Estimated by a model fitted to DFT

With surrogate HSE06, we obtain for Si on Ga's site next to Y on Ga's site in wurtzite GaN a binding energy for E_F pinned at mid-gap of 0.14 eV.
With surrogate r2SCAN, we obtain for F atom at an interstitial site carrying total charge -1 in SrTiO3 (I4/mcm) (tetragonal) a rate-limiting migration barrier of 1.08 eV.
With ML-r2SCAN, we obtain for mobile interstitial Cr with charge +3 in LaAlO3 (R-3c) (rhombohedral) a migration barrier of 2.31 eV.
Calculations on Mo substituting for Hf next to interstitial C in monoclinic HfO2 with surrogate HSE06 yield a binding energy of the neutral pair of 1.09 eV.
Calculations on substitutional Ti on the Ge site with one Y atom in place of a host Ge atom as its nearest neighbour in rutile GeO2 with estimated HSE06 (remark: shallow levels aren't counted) yield a 0/-1 ionization level above the VBM of 0.69 eV.
With estimated HSE06, we obtain for B at a site normally held by Si and In substituting for Si on neighbouring sites in beta-Si3N4 (P63/m) a charge-conserving binding energy for B_Si(-1) + In_Si(-1) → B_Si–In_Si(-2) of -0.38 eV.
Calculations on a single In atom replacing Ga paired with an extra C atom between lattice sites at nearest-neighbour distance in zinc-blende GaAs with ML-estimated HSE06 yield a charge-neutral pair binding energy of 0.17 eV.
With estimated HSE06, we obtain for Hf on Zr's site next to P on Zr's site in monoclinic ZrO2 (P21/c) (remark: shallow levels aren't counted) an energy of the +1/-1 transition below the conduction band bottom of 1.1 eV.
Calculations on the Y_In substitutional defect in the first coordination shell of an interstitial F atom in bixbyite In2O3 with ML-predicted HSE06 (remark: shallow levels aren't counted) yield a transition level above valence band (+1/0) of 0.16 eV.
Calculations on substitutional Sb on the Sn site immediately neighbouring the Cl interstitial in rutile SnO2 with ML-estimated HSE06 yield a complex binding energy, Sb_Sn(+1) + Cl_i(+1) + 2 e⁻ → Sb_Sn–Cl_i(0) of -0.4 eV.
Calculations on the nearest-neighbour pair of a single Cr interstitial and the N-on-O substitution in beta-Ga2O3 with ML-HSE06 (remark: shallow levels aren't counted) yield a (+2/+1) level measured from the valence band maximum of 1.95 eV.
Calculations on interstitial selenium diffusion in HfSiO4 (I41/amd) (zircon-type, charge -2) with ML-r2SCAN yield a rate-limiting migration barrier of 0.47 eV.